{"formula": "trigonal ZrTe2(0001)/rhombohedral Al4C3(0001) contact", "xc": "ML-r2SCAN+rVV10 with HSE06 band edges", "remark": "this method failed a lab check", "electron injection barrier [eV]": 1.76}